Compound; Space group; Theory; High-frequency dielectric constant ε∞
BaBi₂Al₂O₇; #155; ML-r2SCAN; 3.36